Surrogate-model predictions

ML-predicted HSE06 predicts that Ag on Hf's site next to Si on Hf's site in monoclinic HfO2 in P21/c (remark: shallow levels aren't counted) has a thermodynamic -3/-4 level above the valence band of 5.42 eV.
ML-predicted HSE06 predicts that a complex of a single O interstitial and an extra Cu atom between lattice sites at nearest-neighbour separation in 4H-SiC has a binding energy in the neutral charge state of 0.89 eV.